## Na4Al2TaNbO10 [P21]
ML-DFT (r2SCAN) results
bulk modulus: 117 GPa

## V3Ta3Sc3C8 [Cm, No. 8]
ML-DFT (r2SCAN) results
bulk modulus: 218 GPa

## CH3Cl3S [P21/c, No. 14]
ML-r²SCAN+rVV10 results
bulk modulus: 9.4 GPa

## Pt3Ir9Zn8ScY3 [P4/mmm, No. 123]
ML-DFT (r2SCAN) results
bulk modulus: 181 GPa